Values estimated by a neural network for materials that may not exist (not first-principles results)

## Zn2Mg7O9 (P-1), (111) surface, from the bulk band edges
ML-r²SCAN results
ionisation energy: 5.03 eV

## W3MgRb4O12 (010) surface (P-1), from the bulk band edges
ML-HSE06 results
ionisation energy: 7.04 eV

## ZnMg2Te3 (0001) surface (P-3m1), from the bulk band edges
ML-HSE06 results
ionisation energy: 5.63 eV

## CdAgHgAuSe6 (P41), (100) surface, from the bulk band edges
ML-HSE06 results
ionisation energy: 5.66 eV

## YIn2As3 (001) surface (I-4m2), from the bulk band edges
ML-r2SCAN+rVV10 results
ionisation energy: 5.16 eV

## Nowotny–Juza MgLiAs (100) surface, from the bulk band edges
ML-HSE06 results
ionisation energy: 4.32 eV

## Li4Ni3MnP4O16 (101) surface (Pm), from the bulk band edges
ML-r2SCAN+U results
ionisation energy: 5.88 eV

## AsVO5 (010) surface (P212121), from the bulk band edges
ML-r²SCAN results
ionisation energy: 9.55 eV

## Hf3S3N2 (221) surface (Cmcm), from the bulk band edges
ML-HSE06 results
ionisation energy: 6.29 eV

## GeSe (Pmn21), (120) surface, from the bulk band edges
ML-r2SCAN+rVV10 results
ionisation energy: 4.95 eV

## V25O32 (011) surface (P1), from the bulk band edges
ML-HSE06 results
ionisation energy: 3.96 eV

## OsHf7O16 (111) surface (Fm-3m), from the bulk band edges
ML-HSE06 results
ionisation energy: 6.33 eV